Estimates for ideal, clean interfaces

TaB(010) [Cmcm]/SnF<sub>4</sub>(001) [I4/mmm] | estimated r²SCAN+rVV10 (remark: this method failed a lab check: work of separation) | ideal work of separation: 2.32 J m-2
Nb<sub>3</sub>Al<sub>2</sub>C(110) [P4<sub>1</sub>32]/HfRu(110) [Pm-3m] | estimated r²SCAN+rVV10 | ideal work of separation: 3.77 J m-2
Pb(001) on TaB(111) (CrB structure) | estimated r²SCAN+rVV10 (remark: this method has passed no lab check, and failed one on pairs that react) | ideal work of separation: 1.82 J m-2
C2/m TaSb2(10-1) on P21/c MoO2(010) | estimated r²SCAN+rVV10 | ideal work of separation: 0.7 J m-2
NbP(001) [I4<sub>1</sub>md]/Rh<sub>2</sub>P(100) [Fm-3m] | estimated r²SCAN+rVV10 | ideal work of separation: 4.76 J m-2
TiN(001) deposited on AlN(10−10) | estimated r²SCAN+rVV10 (remark: this method failed its lab check) | ideal work of separation: 1.62 J m-2
MgAu(111) [Pm-3m]/LaMg<sub>2</sub>(111) [Fd-3m] | estimated r²SCAN+rVV10 | ideal work of separation: 2.29 J m-2
SrO(100) [Fm-3m]/SnSe(111) [Cmcm] | estimated r²SCAN+rVV10 | ideal work of separation: 0.68 J m-2
P4132 Ta3Al2C(100) on P63/mmc Hf(10-10) | estimated r²SCAN+rVV10 | ideal work of separation: 4.62 J m-2
NbPd<sub>3</sub>(101) [I4/mmm]/TaB(111) [Cmcm] | estimated r²SCAN+rVV10 | ideal work of separation: 4.82 J m-2
CoAl(110) [Pm-3m]/MgAl<sub>2</sub>O<sub>4</sub>(110) [Fd-3m] | estimated r²SCAN+rVV10 (remark: this method failed a lab check: work of separation) | ideal work of separation: 1.37 J m-2
Zn<sub>2</sub>SnO<sub>4</sub>(010) [Imma] [spinel (110)]/NbRuSb(110) [F-43m] | estimated r²SCAN+rVV10 | ideal work of separation: 2.93 J m-2
CoAl(110) on YAlO3(100) (orthorhombic perovskite structure) | estimated r²SCAN+rVV10 (remark: this method failed a lab check: a work of adhesion's change between two substrates) | ideal work of separation: 1.5 J m-2
MnTe(0001) [P6<sub>3</sub>/mmc]/Ag<sub>2</sub>BaSnS<sub>4</sub>(010) [I222] | estimated r²SCAN+rVV10 | ideal work of separation: 1.02 J m-2
MgSiN<sub>2</sub>(100) [Pna2<sub>1</sub>]/AlGaN<sub>2</sub>(010) [Pmc2<sub>1</sub>] [wurtzite (10-10)] | estimated r²SCAN+rVV10 | ideal work of separation: 4.13 J m-2
PdSi(011) [Pnma]/Al<sub>2</sub>O<sub>3</sub>(100) [C2/m] | estimated r²SCAN+rVV10 (remark: this method failed a lab check: work of separation) | ideal work of separation: 0.41 J m-2